Values estimated by a neural network:

[ML-HSE06 hybrid DFT] orthorhombic TlGeS₂ in #62, C incorporated on the S sublattice (remark: further charges may be stable): (+/0) defect level above the top of the valence band = 0.83 eV
[ML-HSE06 hybrid DFT] monoclinic BaZn₂(AsO₄)₂ in #14, Al incorporated on the Zn sublattice (remark: further charges may be stable): (+/0) defect level above the top of the valence band = 4.57 eV
[ML-r²SCAN with HSE06 band edges] monoclinic Ca₂MgTeO₆ in #12, Te self-interstitial (remark: further charges may be stable): (+/0) defect level above the top of the valence band = 3.33 eV
[ML-r²SCAN with HSE06 band edges] monoclinic Mg₂HfO₄ in #12, Br incorporated on the O sublattice (remark: further charges may be stable): (+/0) defect level above the top of the valence band = 4.77 eV
[ML-DD-RSH-CAM] YCuOSe in P4/nmm, V on Cu's site (remark: further charges may be stable): (+/0) defect level above the top of the valence band = 2.00 eV
[ML-HSE06 hybrid DFT] orthorhombic Tl₂SrO₄ in #70, Y incorporated on the Sr sublattice (remark: further charges may be stable): (+/0) defect level above the top of the valence band = 1.80 eV
[ML-DD-RSH-CAM] tetragonal La₂Cu₂O₂TeS in #99, Zr incorporated on the La sublattice (remark: further charges may be stable): (+/0) defect level above the top of the valence band = 1.87 eV
[ML-r²SCAN+rVV10 with HSE06 band edges] tetragonal Ca₄Bi₂O in #139, La incorporated on the Ca sublattice (remark: further charges may be stable): (+/0) defect level above the top of the valence band = 1.39 eV
[ML-HSE06 hybrid DFT] trigonal Mo₂Se₃O in #156, Cl incorporated on the Se sublattice (remark: further charges may be stable): (+/0) defect level above the top of the valence band = 1.04 eV
[ML-r²SCAN with HSE06 band edges] monoclinic Ba₃TeO₆ in #14, O self-interstitial (remark: further charges may be stable): (+/0) defect level above the top of the valence band = 0.98 eV
[ML-r²SCAN with HSE06 band edges] GeTiO4 in P2/c, Ti vacancy (remark: further charges may be stable): (+/0) defect level above the top of the valence band = 1.44 eV
[ML-r²SCAN with HSE06 band edges] Hf3SiO8 in P-43m, Si on Hf's site (remark: further charges may be stable): (+/0) defect level above the top of the valence band = 1.10 eV
[ML-HSE06 hybrid DFT] orthorhombic Ba₄Ti₃O₁₀ in #42, Ho incorporated on the Ba sublattice (remark: further charges may be stable; 4f levels left out): (+/0) defect level above the top of the valence band = 3.67 eV
[ML-r²SCAN with HSE06 band edges] orthorhombic K₂Zn₆O₇ in #58, Zn self-interstitial (remark: further charges may be stable): (+/0) defect level above the top of the valence band = 2.68 eV
[ML-r²SCAN with HSE06 band edges] kesterite Cu₂BeSnSe₄, In incorporated on the Sn sublattice (remark: further charges may be stable): (+/0) defect level above the top of the valence band = 0.01 eV
[ML-r²SCAN with HSE06 band edges] monoclinic Li₁₁TiAs₅ in #8, As antisite on the Li site (remark: further charges may be stable): (+/0) defect level above the top of the valence band = 0.57 eV
[ML-r²SCAN with HSE06 band edges] ZnS in P63/mmc, Nd on Zn's site (remark: further charges may be stable; 4f levels left out): (+/0) defect level above the top of the valence band = 2.61 eV
[ML-DD-RSH-CAM] trigonal BaGaSnH in #156, Si incorporated on the Ga sublattice (remark: further charges may be stable): (+/0) defect level above the top of the valence band = 0.80 eV
[ML-r²SCAN with HSE06 band edges] rhombohedral ZnTiO₃ in #148, Dy incorporated on the Zn sublattice (remark: further charges may be stable; 4f levels left out): (+/0) defect level above the top of the valence band = 4.07 eV
[ML-r²SCAN+rVV10 with HSE06 band edges] BaMgBiF in P4/nmm, Er on Ba's site (remark: further charges may be stable; 4f levels left out): (+/0) defect level above the top of the valence band = 1.45 eV
[ML-DD-RSH-CAM] rhombohedral SmCaPO in #166, vacancy on the P sublattice (remark: further charges may be stable; 4f levels left out): (+/0) defect level above the top of the valence band = 1.92 eV
[ML-r²SCAN with HSE06 band edges] orthorhombic Be₃SiAs₂Te₂ in #35, vacancy on the Si sublattice (remark: further charges may be stable): (+/0) defect level above the top of the valence band = 0.26 eV
[ML-HSE06 hybrid DFT] monoclinic Ac₂HPO₂ in #8, P self-interstitial (remark: further charges may be stable): (+/0) defect level above the top of the valence band = 0.93 eV
[ML-HSE06 hybrid DFT] orthorhombic SrSmCuS₃ in #62, Sm antisite on the Cu site (remark: further charges may be stable; 4f levels left out): (+/0) defect level above the top of the valence band = 2.04 eV